an ML model of a learned potential predicts that glassy Si$_{0.58}$Y$_{0.35}$Al$_{0.07}$O$_{1.11}$N$_{0.453}$ has a density of 3.67 g/cm^3. ML-r2SCAN+rVV10 with HSE06 band edges predicts that monolayer MoS2 on Pt(110) (remark: this method failed a lab check) has a φ$_{Bn}$ of 0.89 eV. ML-r2SCAN gives K$_{2}$Se$_{2}$O$_{7}$ (space group No. 15) a modulus of rigidity of 11.6 GPa. ML-r2SCAN with HSE06's shift predicts that amorphous Al9Si15Te73Se3 (remark: a learned potential made the glass; this method failed a lab check) has a predicted Tauc optical gap of 0.86 eV. ML-r2SCAN gives Pd$_{7}$YLa$_{2}$Ca$_{3}$N (space group No. 166) an incompressibility of 82 GPa. ML-r2SCAN with HSE06's shift predicts that glassy (Nb$_{2}$O$_{5}$)$_{0.724}$(BaO)$_{0.276}$ (remark: a learned potential made the glass; this method failed a lab check) has a predicted Tauc optical gap of 4.26 eV. ML-HSE06 + SOC gives a Si$_{1-x}$Ge$_{x}$ (x = 0.40625)/GaP$_{1-x}$Sb$_{x}$ (x = 0.3125) heterostructure, coherently strained to (110)-oriented Ge (remark: this method failed a lab check) an E$_{c}$(GaP$_{0.6875}$Sb$_{0.3125}$) - E$_{c}$(Si$_{0.59375}$Ge$_{0.40625}$) of 0.49 eV. ML-r2SCAN predicts that Hf$_{7}$PuO$_{16}$ (space group No. 2) (300 K) has an isotope-pure lattice thermal conductivity (LTC) of 6.4 W/(m K). ML-r2SCAN gives Ir and Ga on each other's sites in GaIr$_{4}$Nb$_{5}$ (space group No. 123) (charge: 0) an antisite pair formation energy (nearby sites) of 0.43 eV. ML-r2SCAN predicts that Sn$_{2}$SrS$_{4}$ (space group No. 62) has a CBM effective mass of 0.82 mₑ. ML-r2SCAN predicts that MgPb on amorphous Al2O3 with 2 O/nm² between them (remark: a learned potential made the glass; this method failed a lab check) has an effective work function (EWF) of 3.71 eV. ML-r2SCAN+rVV10 with HSE06 band edges predicts that the KLaO$_{2}$ (0001)/GaAs (110) heterointerface has an E$_{v}$(KLaO$_{2}$) - E$_{v}$(GaAs) of 0.52 eV. ML-r2SCAN predicts that NdY2H3O6 (space group P21) has a m$_{h}$* of 3.3 mₑ. ML-HSE06 predicts that glassy Si$_{0.62}$Al$_{0.22}$La$_{0.08}$Y$_{0.08}$O$_{1.652}$N$_{0.105}$ (remark: a learned potential made the glass) has a predicted electronic gap counting tail states of 5.11 eV. ML-r2SCAN gives a (021) slab of ZnMgSb$_{2}$Te$_{5}$ (space group No. 63) an ionization energy of 5.03 eV. ML-r2SCAN gives a neutral Sr vacancy in Sr2CuSn6 (space group Cmce) (Sr-rich) an E$_{f}$ of 3.10 eV. ML-r2SCAN with HSE06 band edges gives Si vacancy in Mg2GeSiP4 (space group I-4) (remark: further charges may be stable) a (+1/0) defect level above the top of the valence band of 0.64 eV. ML-r2SCAN+rVV10 gives the (11-2) surface of Li6Ba2Mg (space group C2/m) a work function Φ of 2.78 eV. ML-r2SCAN+rVV10 predicts that ordered Ba$_{1.5}$Sr$_{1.5}$Ge$_{4}$Te (space group No. 107) has a modulus of rigidity of 19.2 GPa. ML-r2SCAN+rVV10 with HSE06 band edges predicts that interstitial Li (Li$_{i}$) in TiS$_{3}$ (space group No. 11) (remark: further charges may be stable) has a (+1/0) defect level above the top of the valence band of 1.03 eV. ML-r2SCAN predicts that the (210) surface of CaCu2O2 (space group P42nm) has an ionization energy of 4.08 eV. ML-r2SCAN+rVV10 gives C4H10Br2CuN2O4 (space group C2/c) a predicted band-gap energy of 1.43 eV. ML-HSE06+D3 predicts that ZrMnSe$_{3}$ (space group No. 161) has an E$_{form}$ of -1.27 eV per atom. ML-r2SCAN with HSE06 band edges predicts that Ni substituting for Si (Ni$_{Si}$) in orthorhombic Ru$_{2}$Si$_{3}$ (in the growth limit that most favours this defect) (remark: further charges may be stable) has an energy of defect formation with the Fermi level at the gap centre of 1.87 eV. ML-r2SCAN+rVV10 predicts that the (10-12) surface of ZnGaS2Cl (space group P-3m1) has an ionization energy of 6.60 eV. ML-r2SCAN+rVV10 with HSE06 band edges predicts that the CuPd (110)–V$_{2}$O$_{5}$ (001) (shcherbinaite type) interface has a φ$_{Bn}$ of 0.51 eV. ML-r2SCAN+rVV10 with HSE06 band edges gives the 1L InSe/W (110) interface (remark: this method failed a lab check) a φ$_{Bn}$ of 1.05 eV. ML-HSE06 predicts that Cl on S's site in Al5Ga5Se6S9 (space group I4cm) (remark: further charges may be stable) has a (+1/0) defect level above the top of the valence band of 2.45 eV. ML-r2SCAN gives CsCl-type OsZr a bulk resistivity at room temperature of 3.80 μΩ·cm. ML-r2SCAN+rVV10 predicts that VYTe$_{4}$ (space group No. 125) has a predicted band-gap energy of 0.00 eV. ML-r2SCAN predicts that a Lu$_{3}$Y electrode on ZrO$_{2}$ (remark: a learned potential made the glass; this method failed a lab check) has an effective work function (EWF) of 3.59 eV. ML-r2SCAN predicts that Rh$_{2}$Zr$_{2}$La (space group No. 139) has a plasma frequency of 3.69 eV.